At the ML-r²SCAN+rVV10 with HSE06 band edges level, a film of Tl2PtCl6 (110) on PbBrF (001) shows a valence offset (film less substrate) of 0.06 eV.
According to ML-HSE06, hexagonal Sc2AgAl3 in No. 187 has an estimated band gap of 0.00 eV.
At the ML-r2SCAN level, DyBi2O4Br in P4/mmm shows a bulk modulus of 76 GPa.
At the ML-r2SCAN level, tetragonal Sc3Co2Ru in No. 123 shows a plasma frequency of 4.04 eV.
At the ML-r²SCAN+rVV10 with HSE06 band edges level, a film of MgI2 (0001) on GaP (110) shows a valence offset (film less substrate) of -1.12 eV.
At the ML model of a dielectric-dependent hybrid+SOC level, the interface of β-Al0.25In0.25Ga1.5O3 with β-(AlxGa1−x)2O3 (x = 0.75), strained to β-In0.25Ga1.75O3 (010) (remark: this method failed a lab check) shows a hole barrier from the first layer into the second of 0.14 eV.
At the ML-r²SCAN+rVV10 level, the (11-20) trigonal HgNb2Te4 surface in No. 156 shows a work function of 4.68 eV.
At the ML-r2SCAN level, tetragonal Ag6Ge4Pb4BP13 in No. 82 shows an estimated band gap of 0.07 eV.